# ML estimates for materials that may not exist (not first-principles results)

With ML-r²SCAN, we obtain for Ac2ScBiO6 (space group P-31m) an effective mass of electrons of 0.84 m_0.
With ML-r2SCAN+rVV10, we obtain for niobium tetraiodide (space group C2/m) an effective mass of electrons of 1.57 m_0.
With ML-r²SCAN, we obtain for ZnMnAl4Se8 (space group C2) an effective mass of electrons of 0.48 m_0.
With ML-r2SCAN+rVV10, we obtain for CdSiON$_{2}$H$_{4}$Cl$_{2}$ (space group P$\bar{1}$) an effective mass of electrons of 0.48 m_0.
With ML-r2SCAN+rVV10, we obtain for Be$_{2}$(NH$_{3}$)B$_{2}$N$_{2}$F$_{4}$ (space group R3) an effective mass of electrons of 0.66 m_0.
Calculations on Li$_{5}$ScF$_{8}$ (space group P4$_{3}$32) with ML-r²SCAN yield an effective mass of electrons of 24.4 m_0.
Calculations on CaY$_{2}$Se$_{4}$ (space group Pnma) with ML-r2SCAN+rVV10, without spin-orbit coupling, over all directions yield an effective mass of electrons of 0.53 m_0.
Calculations on Rb$_{4}$SnTe$_{4}$ (space group P4$_{2}$/nmc) with ML-r2SCAN+rVV10 yield an effective mass of electrons of 0.71 m_0.
With ML-r²SCAN, we obtain for Ba$_{2}$Ca$_{2}$TiS$_{7}$ (space group P2$_{1}$/c) an effective mass of electrons of 2.56 m_0.
Calculations on LaMg$_{2}$TaN$_{4}$ (space group Pmn2$_{1}$) with ML-r²SCAN yield an effective mass of electrons of 0.62 m_0.
With ML-r2SCAN+U, we obtain for NdAlO3 (space group R-3c) an effective mass of electrons of 0.71 m_0.
Calculations on Pr$_{2}$Cr$_{14}$Tc$_{3}$F$_{48}$ (space group P1) with ML-r2SCAN+U yield an effective mass of electrons of 19.9 m_0.